CaTeRh4 (space group F-43m); ML-r2SCAN; ε″ (interband, 5 eV): 6.53